# Estimates from a network trained on simulations for real and hypothetical materials

K₄Cu₂Te₂S in P1̄, (1̄11)-oriented surface
functional: ML-r2SCAN
specific surface energy: 0.2 J/m2

Ba₂N₂Cu₄P₅ in I4/mmm, (001)-oriented surface
functional: ML-PBEsol
specific surface energy: 0.7 J/m2

Li14Cd3Sb4O20 in P1, (10-1) surface
functional: ML-r2SCAN
specific surface energy: 0.9 J/m2

CaAlCd28Au7 in Immm, (015) surface
functional: ML-r2SCAN
specific surface energy: 0.6 J/m2

Hf₂ZrO₆ in Pca2₁, (010)-oriented surface
functional: ML-r2SCAN
specific surface energy: 1.6 J/m2

Ra2ZnAs2 in Ibam, (310) surface
functional: ML-r2SCAN
specific surface energy: 0.5 J/m2

PbTiO₄ in P2/c, (010)-oriented surface
functional: ML-r2SCAN+rVV10
specific surface energy: 1.1 J/m2

ThCoGa in P4/nmm, (111)-oriented surface
functional: ML-r2SCAN
specific surface energy: 1.2 J/m2

LaCu2Au4 in I4/mmm, (102) surface
functional: ML-r2SCAN
specific surface energy: 1.0 J/m2

BaAuBi in P-6m2, (0001) surface
functional: ML-r2SCAN
specific surface energy: 0.7 J/m2

Li₃Ca₂Ge₅ in Ibam, (110)-oriented surface
functional: ML-r2SCAN
specific surface energy: 0.6 J/m2

Co₃ZnB in Pm3̄m, (211)-oriented surface
functional: ML-r2SCAN
specific surface energy: 2.2 J/m2

Pd4Ag2As in P4/mmm, (113) surface
functional: ML-r2SCAN
specific surface energy: 1.2 J/m2

PrNi in Pm-3m, (100) surface
functional: ML-r2SCAN
specific surface energy: 1.3 J/m2

Sc2Ti2O7 in C2/c, (20-1) surface
functional: ML-r2SCAN
specific surface energy: 1.1 J/m2

Ga₂AsP in P4̄m2, (100)-oriented surface
functional: ML-r2SCAN
specific surface energy: 0.8 J/m2

Ti6PtSb in Pm-3, (111) surface
functional: ML-PBEsol
specific surface energy: 2.1 J/m2

Y3NbMgSi7 in C2, (100) surface
functional: ML-r2SCAN
specific surface energy: 1.1 J/m2

MgHf₃Bi₆ in I4₁/amd, (103)-oriented surface
functional: ML-r2SCAN+rVV10
specific surface energy: 0.7 J/m2

HgMgSi2Sb4 in Pmm2, (010) surface
functional: ML-RPBE
specific surface energy: 0.2 J/m2

La₂MgRh₉ in R3m, (0001)-oriented surface
functional: ML-r2SCAN
specific surface energy: 1.7 J/m2

EuCaI4 in I-42d, (101) surface
functional: ML-r2SCAN
specific surface energy: 0.2 J/m2

Cs₂Si₆₂SnW₂Au in P1̄, (011)-oriented surface
functional: ML-r2SCAN
specific surface energy: 1.0 J/m2

Na₃Sb₆MoO₁₆ in I4₁/amd, (103)-oriented surface
functional: ML-r2SCAN
specific surface energy: 0.5 J/m2